Estimates, from a fitted model

Columns: ML-estimated elastic constant C44 [GPa]; ML-estimated melting point [K]; ML-estimated energy of formation [eV/atom]; ML-estimated volume per atom [Å^3]; ML-estimated polycrystalline bulk modulus [GPa]
Ca0.1Zr0.9 is 37.8, 1700, -0.05, 24.1, 79
Pb3ZnNb2O9 is 54, 1400, -2.1, 13.55, 109
Ca6Cd3Se7S2 is 22.7, 1500, -1.7, 25.4, 52
LaCo0.16Ni0.84O3 is 80, 1800, -2.5, 11.46, 165
Be3Pd2F14 is 34.4, 690, -2.3, 11.67, 24.1
LiSe is 13.4, 900, -1.0, 19.82, 27.5
Mn2.43Ni0.47Ca0.1152Zn0.0048Al1.98Si3O12 is 100, 1700, -2.9, 9.73, 179
Sb2.86Te4.14Mo3 is 49.3, 1400, -0.24, 24.0, 67
Ag0.96Ti0.04 is 40.2, 1100, 0.02, 17.12, 102
Cd2Si is 33.2, 850, 0.02, 21.9, 63
Cr0.52Co0.48 is 134, 1700, 0.04, 11.42, 200
Ca3MoH15Cl3O12 is 16.0, 700, -1.6, 11.39, 30.4
Ge3Se5 is 12.0, 830, -0.33, 26.8, 18.9
Fe0.6Al0.4 is 93, 1500, -0.24, 12.63, 129
LiBrO3 (P213, #198) is 18.3, 570, -0.73, 13.33, 30.7
InAsSe4 is 18.6, 810, -0.28, 27.6, 21.1
Ti0.85Nd0.15 is 36.2, 1600, -0.01, 19.67, 83
Ir0.5Ru0.5O2 (Pa-3, #205) is 126, 1700, -1.0, 10.20, 308
Cs1.76Rb0.24 is 1.36, 310, -0.09, 108.6, 2.12
Im-3m Hg4Pd is 18.5, 620, -0.15, 23.1, 55
Li0.85Mn0.15 is 11.5, 540, 0.07, 19.56, 17.7
Fe6Al (R-3m, #166) is 73, 1600, -0.11, 12.06, 142
Re0.2Rh0.8 is 175, 2200, -0.07, 13.76, 290